Surrogate-model predictions

ML-estimated HSE06 run on polar orthorhombic HfO2, Ti_Hf substitution beside beryllium substituting for hafnium (remark: shallow levels aren't counted) finished: ε(-2/-3) − E_V = 4.16 eV